A fitted model's guesses for known or invented materials (not simulated directly).

At the ML-r²SCAN level, Zr6AgAu [I4/mmm] shows an average linear thermal expansion coefficient at 300 K of 8.6 ppm/°C.